1. amorphous Zn40Ga39Hf21 oxide: ML-r2SCAN (remark: a learned potential made the glass) static dielectric constant ε_0 13.9